Estimates for ideal, clean interfaces

ML-r2SCAN+rVV10 predicts that I-42m Zr3GeO8(101) on Pbam Bi2Al4O9(010) has an interfacial work of separation of 1.09 J/m².

ML-r2SCAN+rVV10 gives a tetragonal CoSn₂(101)/hexagonal Ta₅N₆(101̄0) junction an interfacial work of separation of 2.63 J/m².

ML-r2SCAN+rVV10 gives a Hf(0001) coating on B-terminated HfB₂(0001) (remark: this method has passed no lab check, and failed one on pairs that react) an interfacial work of separation of 7.71 J/m².

ML-r2SCAN+rVV10 predicts that a cubic PtAl(110)/rock-salt KH(110) junction (remark: this method failed a lab check: work of separation) has an interfacial work of separation of 1.11 J/m².

ML-r2SCAN+rVV10 gives a Bi(0001) coating on rutile-type TiO₂(100) (remark: this method failed a lab check: a work of adhesion's change between two substrates) an interfacial work of separation of 0.3 J/m².

ML-r2SCAN+rVV10 predicts that a cubic LaRu₂(100)/hcp Er(101̄0) junction has an interfacial work of separation of 3.41 J/m².

ML-r2SCAN+rVV10 gives a hexagonal WB₂(0001)/orthorhombic PbBr₂(001) junction (remark: this method failed a lab check: work of separation) an interfacial work of separation of 1.61 J/m².

ML-r2SCAN+rVV10 predicts that an α-Ta(110)/rhombohedral Al₂O₃(112̄3) junction (remark: this method failed a lab check: work of separation) has an interfacial work of separation of 2.12 J/m².

ML-r2SCAN+rVV10 gives Cmcm SrSn(010) on Pnma Nb2C(100) an interfacial work of separation of 2.07 J/m².

ML-r2SCAN+rVV10 predicts that a cubic FeRh(100)/C15 LuIr₂(100) junction has an interfacial work of separation of 4.54 J/m².

ML-r2SCAN+rVV10 predicts that a tetragonal TaO₂(110)/MAX-phase Ti₂AlN(101̄0) junction has an interfacial work of separation of 1.63 J/m².

ML-r2SCAN+rVV10 predicts that a cubic YPt₃(110)/α-Al(100) junction has an interfacial work of separation of 4.62 J/m².

ML-r2SCAN+rVV10 gives a tetragonal SnO₂(100)/half-Heusler LiZnP(110) junction an interfacial work of separation of 1.37 J/m².

ML-r2SCAN+rVV10 gives Pm-3n Mo3Ga(100) on Fm-3m Ir(110) an interfacial work of separation of 5.76 J/m².

ML-r2SCAN+rVV10 gives Cmcm TiSi2(010) on Cmcm NaAlF4(010) (remark: this method failed a lab check: work of separation) an interfacial work of separation of 0.66 J/m².

ML-r2SCAN+rVV10 predicts that an orthorhombic PtGeSe(100)/tetragonal CdZnTe₂(001) [zincblende (100)] junction has an interfacial work of separation of 0.84 J/m².